Estimated by a model fitted to DFT

Within ML-hybrid DFT (HSE06), C on Si's site next to interstitial vanadium (V, which isn't a vacancy) in alpha-quartz SiO2 in P3221 is found to have an Eb for n-type limit, EF = Ec (energy released on pairing) of 2.52 eV. The Cl_O–Ga_La pair in A-La₂O₃ was studied in ML-predicted hybrid DFT (HSE06), where its Eb for Cl_O⁺¹ + Ga_La⁰ -> (Cl_O–Ga_La)⁺¹ (energy released on pairing) equals 1.06 eV. C on Si's site next to Nb on C's site in 4H-SiC in P63mc was studied in ML-hybrid DFT (HSE06), where its Eb for C_Si⁰ + Nb_C⁰ -> (C_Si–Nb_C)⁰ (energy released on pairing) equals 2.25 eV. Within ML-estimated hybrid DFT (HSE06), W on Hf's site next to Zn on Hf's site in HfZrO4 in Pc (an ordered alloy) is found to have an Eb for W_Hf⁺² + Zn_Hf⁻² -> (W_Hf–Zn_Hf)⁰ (energy released on pairing) of 1.04 eV. Within ML-estimated hybrid DFT (HSE06), Si on Ga's site next to interstitial Cu in CuAu-I ordered InGaAs2 in P-4m2 (an ordered alloy) is found to have an Eb for neutral defects (energy released on pairing) of -0.29 eV. Within surrogate hybrid DFT (HSE06), the C_S–Sn_Mo pair in molybdenite (MoS₂) in No. 194 is found to have an Eb for C_S⁰ + Sn_Mo⁻¹ -> (C_S–Sn_Mo)⁻¹ (energy released on pairing) of 0.61 eV. Within ML-predicted hybrid DFT (HSE06), the Al_Ti–Fᵢ pair in anatase (TiO₂) is found to have an Eb for Al_Ti⁻¹ + Fᵢ⁰ -> (Al_Ti–Fᵢ)⁻¹ (energy released on pairing) of 0.26 eV. Within ML-hybrid DFT (HSE06), Ta on Cd's site next to interstitial F in zinc-blende CdTe in F-43m is found to have an Eb for p-type limit, EF = Ev (energy released on pairing) of 0.05 eV. The P_Si–S_Si pair in zinc-blende SiGe (alloy with ordered site occupancy) was studied in ML-predicted hybrid DFT (HSE06), where its Eb for P_Si⁺¹ + S_Si⁺¹ -> (P_Si–S_Si)⁺² (energy released on pairing) equals -0.15 eV. Within ML-predicted hybrid DFT (HSE06), the Ag_In–Feᵢ pair in bixbyite In₂O₃ in No. 206 is found to have an Eb for neutral defects (energy released on pairing) of 4.2 eV. Within ML-estimated hybrid DFT (HSE06), the W_Hf–Mnᵢ pair in polar orthorhombic HfO₂ in No. 29 is found to have an Eb for W_Hf⁻⁴ + Mnᵢ⁻³ -> (W_Hf–Mnᵢ)⁻⁷ (energy released on pairing) of 0.16 eV. Within ML-predicted hybrid DFT (HSE06), the In_Ge–Clᵢ pair in Ge is found to have an Eb for In_Ge⁻¹ + Clᵢ⁺¹ -> (In_Ge–Clᵢ)⁰ (energy released on pairing) of 0.59 eV.